Machine-learning estimates, not calculations

Calculations on a cubic MgAg(100)/C15 HfMo2(100) junction with ML-r²SCAN+rVV10 yield a work of separation of 3.1 J/m².
With ML-r²SCAN+rVV10, we obtain for P4/mmm TiAl(101) on Pnma GdScO3(100) (remark: this method failed a lab check: work of separation) a work of separation of 1.87 J/m².
With ML-r²SCAN+rVV10, we obtain for Fm-3m Ac(111) on I-42d ZnSnP2(110) (remark: this method failed a lab check: work of separation) a work of separation of 2.04 J/m².
Calculations on a delafossite PtCoO2(11-20)/bcc V(110) junction with ML-r²SCAN+rVV10 yield a work of separation of 4.76 J/m².
With ML-r²SCAN+rVV10, we obtain for a bcc Li(110)/cubic LaRh2(110) junction a work of separation of 1.98 J/m².
With ML-r²SCAN+rVV10, we obtain for a hexagonal Ti2AlC(0001)/hexagonal MnTe(10-12) junction (remark: this method failed a lab check: work of separation) a work of separation of 2.49 J/m².
With ML-r²SCAN+rVV10, we obtain for a L12 HfIr3(100)/C15 HfMo2(100) junction a work of separation of 6.26 J/m².
Calculations on Pm-3m AuZn(110) on Cmcm NbB(001) with ML-r²SCAN+rVV10 yield a work of separation of 3.27 J/m².